Machine-learning estimates, not calculations

N migration by the interstitial mechanism in Cu2O in Pn-3m (cuprite, charge 0) was studied in ML-estimated r2SCAN meta-GGA, where its migration barrier equals 1 eV.
Within ML-predicted HSE06 hybrid DFT, the silver–fluorine complex (Ag_{Ti}–Fᵢ) in tetragonal SrTiO₃ is found to have an E_b for (Ag_{Ti}-Fᵢ)• formed from Ag_{Ti}× + Fᵢ• (positive = bound) of 0.79 eV.
Within surrogate HSE06 hybrid DFT, the lithium–lithium complex (Li_{Sn}–Liᵢ) in tetragonal SnO is found to have an E_b for (Li_{Sn}-Liᵢ)× formed from Li_{Sn}′ + Liᵢ• (positive = bound) of 0.59 eV.
Within ML-estimated HSE06 hybrid DFT, the sulfur–nickel complex (S_{Si}–Niᵢ) in 3C-SiC is found to have an E_b for neutral pair from neutral constituents (positive = bound) of 0.79 eV.